This document contains no calculations or measurements, only machine-learned estimates of what each named method would give. Some random noise has been added.

The binding energy (cost of moving the two defects far apart, all species neutral) that surrogate HSE06 assigns to substitutional Sb on the N site in the first coordination shell of Ni occupying one B site in BN (P63/mmc) is about 3.6 eV.
Surrogate HSE06 puts the association energy (energy released on pairing, with all species neutral) for an interstitial Cl atom immediately neighbouring an empty Ca lattice site in fluorite CaF2 at about 4.85 eV.
Density functional theory with surrogate HSE06 puts the neutral-state binding energy for the 1NN complex of Ge at a site normally held by Zr with the V_Zr defect in HfZrO4 at about 0.21 eV.
We report the surrogate HSE06 association energy (energy released on pairing, with all species neutral) for the Bi_B substitutional defect paired with one Mo atom in place of a host B atom at nearest-neighbour distance in cubic BN as about -0.2 eV.
The pair binding energy that surrogate HSE06 assigns to a single Mg atom replacing Ga in the first coordination shell of Se on the As sublattice in zinc-blende GaAs (remark: all defects neutral) is 2.2 eV.
The predicted neutral complex binding energy for a single Te atom replacing O and Cl occupying one O site side by side in orthorhombic Si2N2O, using surrogate HSE06, is -0.43 eV.
The value we adopt for the surrogate HSE06 binding energy (drop in energy from two distant neutral defects to one neutral pair) of P occupying one Se site immediately neighbouring Te at a site normally held by Se in bulk 2H-WSe2 is 0.45 eV.
The binding energy (energy released when two neutral defects form a neutral pair) that surrogate HSE06 assigns to θ-Al2O3 with an interstitial O atom sitting right next to Ga occupying one Al site is 0.67 eV.
Entry for a single Au interstitial in the first coordination shell of the Br_O substitutional defect in SrTiO3: surrogate HSE06 binding energy (energy released when two neutral defects form a neutral pair) = 1.5 eV.
For a system consisting of the first-neighbour pair formed by a single C atom replacing O and one C atom in place of a host O atom in rutile TiO2, the surrogate HSE06 pair binding energy (neutral charge states, negative if unbound) is 2.4 eV.
The short answer is that the surrogate HSE06 pair stabilization energy (energy saved by combining two neutral defects into a neutral complex) for Se at a site normally held by O directly beside a vacancy left by a missing Ti atom in anatase TiO2 is 4.34 eV.
With the surrogate HSE06 functional, the pair binding energy for the nearest-neighbour pair of the Cl_O substitutional defect and As substituting for Y in bixbyite Y2O3 (remark: all defects neutral) works out to 1.10 eV.
Evaluating the binding energy (separated minus paired, all defects neutral) for zinc-blende InP with a single Ti atom replacing In sitting right next to a single Ta interstitial with surrogate HSE06 gives 1.23 eV.
For reference, the surrogate HSE06 pair binding energy for the Bi-on-O substitution as a nearest neighbour of Li at a site normally held by Sr in tetragonal SrTiO3 (remark: all defects neutral) is 3.97 eV.
